Machine-learning estimates, not calculations

4H-SiC (P63mc), Hf on Si's site next to interstitial N | ML-estimated HSE06 hybrid DFT | binding energy (positive if they attract) (Hf_Si(0) + N_i(-1) → Hf_Si–N_i(-1)) 0.87 eV
β-silicon nitride (P6_3/m), Al–Sn complex (AlSi–SnSi) | estimated HSE06 hybrid DFT | binding energy (positive if they attract) (between neutral defects) 0 eV
polar orthorhombic hafnium dioxide, vacancy-mediated Be diffusion on the Hf sublattice, q=-6 | estimated r2SCAN meta-GGA | migration barrier 1.83 eV
diamond-cubic germanium, Mn hopping between interstitial positions, q=0 | estimated HSE06 hybrid DFT | migration barrier 0.33 eV
α-quartz silicon dioxide, Zn–O complex (Zn_Si–O_i) | ML-predicted HSE06 hybrid DFT (remark: shallow levels aren't counted) | transition level below conduction band (0/-1) 5.71 eV
alpha-beryllia, Zr–vacancy complex (ZrBe–VBe) | ML-HSE06 hybrid DFT (remark: shallow levels aren't counted) | transition level above valence band (-1/-2) 7.47 eV
CaF2 (Fm-3m), C on F's site next to Y on Ca's site | ML-HSE06 hybrid DFT | binding energy (positive if they attract) (C_F(0) + Y_Ca(+1) → C_F–Y_Ca(+1)) 0.52 eV
wurtzite GaN (P63mc), vacancy of Ga next to interstitial Be | ML-predicted HSE06 hybrid DFT | binding energy (positive if they attract) (v_Ga(-3) + Be_i(+2) → v_Ga–Be_i(-1)) 5.42 eV
zinc-blende indium(III) phosphide, Sc hopping between interstitial positions, q=+3 | estimated HSE06 hybrid DFT | migration barrier 1.63 eV
rutile germanium oxide, C–Ni complex (C_i–Ni_i) | ML-HSE06 hybrid DFT | binding energy (positive if they attract) (C_i(0) + Ni_i(0) → C_i–Ni_i(0)) 1.34 eV
zinc-blende gallium antimonide, F hopping between interstitial positions, q=+1 | ML-estimated r2SCAN meta-GGA | migration barrier 1.11 eV
monoclinic zirconium oxide (P2_1/c), vacancy–Cu complex (V_O–Cu_i) | ML-predicted HSE06 hybrid DFT | binding energy (positive if they attract) (between neutral defects) 1.61 eV
C-type yttrium(III) oxide, Zn–vacancy complex (ZnY–VY) | ML-predicted HSE06 hybrid DFT (remark: shallow levels aren't counted) | transition level above valence band (-1/-2) 2.18 eV
2H-tungsten diselenide, Li–Lu complex (LiW–LuW) | ML-estimated HSE06 hybrid DFT | binding energy (positive if they attract) (Li_W(-2) + Lu_W(-1) → Li_W–Lu_W(-3)) 0.46 eV
cubic boron arsenide (F-43m), Mo–Na complex (Mo_B–Na_i) | ML-estimated HSE06 hybrid DFT (remark: shallow levels aren't counted) | transition level above valence band (0/-1) 1.8 eV
monoclinic gallia, Na–Zr complex (NaGa–ZrGa) | ML-HSE06 hybrid DFT | binding energy (positive if they attract) (Na_Ga(-1) + Zr_Ga(+1) → Na_Ga–Zr_Ga(0)) 0.67 eV
hafnium orthosilicate (HfSiO4) (I4_1/amd), Na–Re complex (NaSi–ReSi) | ML-predicted HSE06 hybrid DFT (remark: shallow levels aren't counted) | transition level above valence band (-3/-4) 6.43 eV
rhombohedral lithium tantalate, vacancy-mediated S diffusion on the O sublattice, q=+2 | ML-estimated r2SCAN meta-GGA | migration barrier 2.08 eV
IGZO (InGaZnO4) (P2/m), F–Nb complex (FO–NbZn), ordered alloy | ML-HSE06 hybrid DFT | binding energy (positive if they attract) (Fermi level at the conduction band's bottom) -0.35 eV
zinc-blende gallium(III) arsenide, S–Cu complex (S_As–Cu_i) | ML-HSE06 hybrid DFT | binding energy (positive if they attract) (between neutral defects) 0.66 eV
hexagonal La2O3 (P-3m1), Cl on O's site next to Ga on La's site | ML-predicted HSE06 hybrid DFT | binding energy (positive if they attract) (Cl_O(+1) + Ga_La(0) → Cl_O–Ga_La(+1)) 1.06 eV
zinc-blende ZnSe (F-43m), Y on Zn's site next to interstitial Na | ML-predicted HSE06 hybrid DFT | binding energy (positive if they attract) (Fermi level at mid-gap) -0.3 eV
α-aluminium oxide, Ga–N complex (GaAl–NO) | ML-predicted HSE06 hybrid DFT | binding energy (positive if they attract) (Ga_Al(0) + N_O(0) → Ga_Al–N_O(0)) 0.15 eV
diamond-cubic carbon, vacancy-mediated Co diffusion on the C sublattice, q=+1 | ML-predicted r2SCAN meta-GGA | migration barrier 8.07 eV